All values below are estimates from a machine-learned model of what the named method would give, not calculations or measurements. Some random noise has been added.

For the interfacial work of separation of a layer of Pt(111) on a substrate of B-ended ReB2(0001) (rhenium diboride structure) with 1/4 ML of B sandwiched between them (remark: not checked against measurements), ML-predicted r2SCAN yields 1.9 J/m2.
Q: What is the ML-predicted r2SCAN work of adhesion (energy per area to part the interface into relaxed surfaces, leaving the impurity where the energy is lower) for Pd(111) on Y2SiO5(001) (X2 oxyorthosilicate structure) with an amount of O equivalent to 0.47 ML trapped beneath the film (remark: not checked against measurements)? A: about 0.87 J/m².
[ML-predicted r2SCAN+rVV10] The work of separation (relaxed, with the impurity staying on whichever surface gives the lower energy) for the Mo(110)/Ta3N5(110) (pseudobrookite structure) interface with N impurities at 7.1e14 cm⁻² (remark: this method failed its lab check) is 1.7 J/m².
Evaluating the relaxed work of separation (impurity left on the energetically preferred surface) for a layer of CoAl(110) on a substrate of γ-LiAlO2-type LiAlO2(100) with 4.2e14 atoms/cm² of N sandwiched between them (remark: not checked against measurements) with ML-predicted r2SCAN gives 0.5 J/m².
The ML-predicted r2SCAN prediction for the relaxed separation work of an overlayer of Nb(110) on TiO2-ended cubic perovskite-type BaTiO3(001) with H at an areal density of 12.6 nm^-2 at the buried interface (remark: not checked against measurements) is 1.81 J/m².
Our ML-predicted r2SCAN estimate of the relaxed separation work for the Ru(0001)/baddeleyite-type HfO2(001) interface after the addition of N at a coverage of 0.15 ML (remark: not checked against measurements) is 1.2 J/m².
Entry for Rh(111) on δ-MoN-type MoN(10-11) with a sheet density of 6.2e14 C atoms per cm² where the two meet (remark: not checked against measurements): ML-predicted r2SCAN separation energy per unit area (after relaxation, impurity kept on the side that minimizes the energy) = about 2.7 J/m2.
For a system consisting of the Ag(111)/B-ended TiB2(0001) (aluminium diboride structure) interface with 1.1e15 atoms/cm² of Ti (remark: this method has passed no lab check, and failed one on pairs that react), the ML-predicted r2SCAN+rVV10 relaxed interfacial work of separation is about 3.9 J/m2.
